Surrogate-model predictions for materials that may not exist (not calculations):

LuMn3Be3CuSe8 (space group P2/c) / ML-r²SCAN / hole eff. mass 1.4 mₑ
In₂AgPSe₂ (space group I4̄m2), Sr_{Ag} defect, growth conditions most conducive to defect formation / ML-r2SCAN+rVV10 with HSE06 band edges (remark: further charges may be stable) / defect formation energy at mid-gap 1.1 eV